Output of a DFT surrogate (not calculations)

Task: estimate the ML-DFT (r2SCAN) result for Ba3Mg4Zn2Si3As10 (Cmc21).
Answer: predicted band gap 0.85 eV

Q: What does ML-DFT (r2SCAN) give for Sr3Ga4Al7 (C2/m)?
A: The predicted band gap is 0.00 eV.

Task: estimate the ML-r2SCAN+U result for Ca3MgRuO6 (C2/c).
Answer: predicted band gap 0.58 eV

Task: estimate the ML-r2SCAN+rVV10 result for AlNbO3F (No. 14).
Answer: predicted band gap 1.04 eV

Task: estimate the ML-r2SCAN+U+rVV10 result for VTaO5 (No. 19).
Answer: predicted band gap 2.76 eV

Q: What does ML-DFT (r2SCAN) give for Sr20Y3Zn8In (I4/mcm)?
A: The predicted band gap is 0.00 eV.

Q: What does ML-DFT (r2SCAN) give for HfTiCN (No. 129)?
A: The predicted band gap is 0.00 eV.

Task: estimate the ML-DFT (r2SCAN) result for Rh2CuAl3 (No. 65).
Answer: predicted band gap 0.00 eV

Q: What does ML-DFT (r2SCAN) give for Ni2AuSn4 (R-3m)?
A: The predicted band gap is 0.00 eV.

Task: estimate the ML-DFT (r2SCAN) result for Ta3Nb8Al5ZnIr8 (No. 186).
Answer: predicted band gap 0.00 eV

Q: What does ML-DFT (r2SCAN) give for TiCuZnAs2 (No. 19)?
A: The predicted band gap is 0.00 eV.

Task: estimate the ML-DFT (r2SCAN) result for Li3Co5Zn8 (No. 123).
Answer: predicted band gap 0.00 eV